Surrogate-model predictions

Compound; Theory; Separation work [J m-2]
copper(I) chloride (110)/sodium chloride (100); ML-predicted r2SCAN+rVV10; 0.15
TbZn(100)/BaAg2(011); ML-predicted r2SCAN+rVV10; 1.67